Machine-learning estimates for possibly hypothetical materials (not calculations)

Crystal	Symmetry	System	Functional	Result
Na2MoO3(SeO3)	P213	at a temperature of 300 K	ML-r2SCAN	lattice thermal conductivity 1.2 W/(m K)
RbKCaF4	I4mm	-	ML-HSE06	predicted band gap with spin-orbit coupling 8.0 eV
TaAsTe2	P-3m1	-	ML-r2SCAN	net moment 0.00 μB/atom
La4RuPd2	C2/m	-	ML-r2SCAN	transverse sound speed 1.4 km/s